Machine-learning estimates, not calculations

When a TbN(100)/KBiS₂(112̄0) stack is calculated with surrogate r²SCAN+rVV10, the work of interfacial separation is 0.66 J/m2. We ran surrogate r²SCAN+rVV10 on a Pt(111)/ZrPtGe(001) stack and found that its work of interfacial separation is 4.08 J/m2. We ran surrogate r²SCAN+rVV10 on Ti(0001) on HfSi(111) (FeB structure) (remark: this method has passed no lab check, and failed one on pairs that react) and found that its work of separation (WoS) is 4.13 J/m2. We ran surrogate r²SCAN+rVV10 on a Lu(101̄0)/Al(100) stack and found that its work of interfacial separation is 2.85 J/m2. We ran surrogate r²SCAN+rVV10 on a ScPt₃(100)/RbNdS₂(101̄1) stack (remark: this method failed a lab check: work of separation) and found that its work of interfacial separation is 1.1 J/m2. When Fm-3m NbN(100) on Pm-3m MgAu(110) is calculated with surrogate r²SCAN+rVV10, the work of interfacial separation is 1.7 J/m2. We ran surrogate r²SCAN+rVV10 on a LaB₆(111)/Ba₃V₂O₈(0001) stack (remark: this method failed a lab check: work of separation) and found that its work of interfacial separation is 0.78 J/m2. We ran surrogate r²SCAN+rVV10 on Li(110) deposited on TaN(001) (rock salt structure) (remark: this method has passed no lab check, and failed one on pairs that react) and found that its work of separation (WoS) is 1.73 J/m2. We ran surrogate r²SCAN+rVV10 on P4/nmm PrOI(001) on Pa-3 RuSe2(100) and found that its work of interfacial separation is 0.56 J/m2. We ran surrogate r²SCAN+rVV10 on a Cu(100)/Lu₂Si₂O₇(110) stack (remark: this method failed a lab check: work of separation) and found that its work of interfacial separation is 0.92 J/m2. When a Pd₃Sn(100)/ScNi₂(111) stack is calculated with surrogate r²SCAN+rVV10, the work of interfacial separation is 3.98 J/m2. We ran surrogate r²SCAN+rVV10 on a Ti(101̄1)/LaN(100) stack (remark: this method failed a lab check: work of separation) and found that its work of interfacial separation is 2.42 J/m2.